Estimates for ideal, clean interfaces

1. Cmc2_1 MoP2(010) grown on Cmcm BaCu4S3(010): estimated r2SCAN+rVV10 (remark: this method failed a lab check: work of separation) ideal work of separation 0.57 J m-2
2. Pm-3m Sr3SnO(110) grown on Pm-3m NdHg(100): estimated r2SCAN+rVV10 ideal work of separation 1.4 J m-2
3. Fm-3m MgO(100) grown on Pm-3m K3AuO(110): estimated r2SCAN+rVV10 ideal work of separation 0.55 J m-2
4. R-3m Pt3Te4(0001) on Fm-3m Cu(110): estimated r2SCAN+rVV10 ideal work of separation 1.59 J m-2
5. Pm-3m HoRh(111) grown on R-3m Y2C(0001): estimated r2SCAN+rVV10 ideal work of separation 2.61 J m-2
6. F-43m InSb(110) on R-3c LaAlO3(11-20): estimated r2SCAN+rVV10 ideal work of separation 0.65 J m-2
7. Fm-3m CoSi2(110) on P63/mmc Ti2GaC(10-10): estimated r2SCAN+rVV10 ideal work of separation 2.15 J m-2
8. Pnma SrTa2O6(100) on Cc Cu2GeSe3(010): estimated r2SCAN+rVV10 ideal work of separation 0.9 J m-2
9. Ni(001) deposited on HfSiO4(101) (zircon structure): estimated r2SCAN+rVV10 (remark: this method failed a lab check: a work of adhesion's change between two substrates) ideal work of separation 1.52 J m-2
10. P6_3/mmc Er(0001) grown on P6_3/mmc Be(10-10): estimated r2SCAN+rVV10 ideal work of separation 3.15 J m-2
11. Y(0001) deposited on OsO2(110) (rutile structure): estimated r2SCAN+rVV10 (remark: this method has passed no lab check, and failed one on pairs that react) ideal work of separation 5.15 J m-2
12. F-43m TaRuSb(110) on F-43m GaN(110): estimated r2SCAN+rVV10 ideal work of separation 2.56 J m-2
13. Pm-3m RbCaF3(110) grown on C2/m BaBiO3(10-1): estimated r2SCAN+rVV10 ideal work of separation 1.28 J m-2
14. Fm-3m Yb(110) grown on Fm-3m Mg2Si(110): estimated r2SCAN+rVV10 (remark: this method failed a lab check: work of separation) ideal work of separation 1.52 J m-2
15. Bi(0001) deposited on TiB(101) (FeB structure): estimated r2SCAN+rVV10 (remark: this method has passed no lab check, and failed one on pairs that react) ideal work of separation 1.54 J m-2
16. P6_3/mmc Ti3AlC2(0001) grown on Fd-3m ZnGa2O4(111): estimated r2SCAN+rVV10 (remark: this method failed a lab check: work of separation) ideal work of separation 3.69 J m-2
17. Li(110) on Sc-ended ScB2(11−21) (aluminium diboride structure): estimated r2SCAN+rVV10 (remark: this method has passed no lab check, and failed one on pairs that react) ideal work of separation 1.51 J m-2
18. I4_1/amd Sn(110) grown on R-3m Bi4Te3(10-11): estimated r2SCAN+rVV10 (remark: this method failed a lab check: work of separation) ideal work of separation 0.73 J m-2
19. P213 RhSi(100) on Fm-3m Pd(111): estimated r2SCAN+rVV10 ideal work of separation 3.76 J m-2
20. Pm-3m ScPd3(110) grown on Fd-3m LaPt2(110): estimated r2SCAN+rVV10 ideal work of separation 3.67 J m-2
21. C2/m Nb6C5(021) on Pm-3m AuZn(100): estimated r2SCAN+rVV10 ideal work of separation 2.66 J m-2
22. Pm-3m ScPt3(111) grown on P3_121 GaPO4(0001): estimated r2SCAN+rVV10 (remark: this method failed a lab check: work of separation) ideal work of separation 2.25 J m-2
23. P63/m Si3N4(10-10) on R-3m LaCuO2(01-12): estimated r2SCAN+rVV10 ideal work of separation 1.75 J m-2
24. I4/mmm TaNi2(001) grown on P-62m TaN(10-10): estimated r2SCAN+rVV10 ideal work of separation 3.92 J m-2